Machine-learning estimates, not calculations

{"formula": "TaN (10-10) (P-62m)/cubic LaPd3 (111)", "xc": "ML-predicted r2SCAN+rVV10", "interface separation energy [J m-2]": 3.69}
{"formula": "cubic ZrIr3 (100)/tetragonal HfH2 (101)", "xc": "ML-predicted r2SCAN+rVV10", "interface separation energy [J m-2]": 4.59}
{"formula": "P63/mmc Hf(10-10) on P4/mmm MnPt(110)", "xc": "ML-predicted r2SCAN+rVV10", "interface separation energy [J m-2]": 4.33}
{"formula": "tetragonal HfH2 (101)/orthorhombic Hf3AlN (021)", "xc": "ML-predicted r2SCAN+rVV10", "interface separation energy [J m-2]": 3.18}
{"formula": "Fd-3m LiGa(111) on P6/mmm SrAg5(0001)", "xc": "ML-predicted r2SCAN+rVV10", "interface separation energy [J m-2]": 1.37}
{"formula": "interface between Ca (111) and MgB-terminated MgB2 (10−14)", "xc": "ML-predicted r2SCAN+rVV10", "remark": "this method has passed no lab check, and failed one on pairs that react", "work of interfacial separation per unit area [J m-2]": 1.98}
{"formula": "hexagonal AuSn (10-11)/cubic BaMoO3 (100)", "xc": "ML-predicted r2SCAN+rVV10", "interface separation energy [J m-2]": 1.19}
{"formula": "interface between Pt (111) and C49-type TiSi2 (111)", "xc": "ML-predicted r2SCAN+rVV10", "remark": "this method has passed no lab check, and failed one on pairs that react", "work of interfacial separation per unit area [J m-2]": 4.24}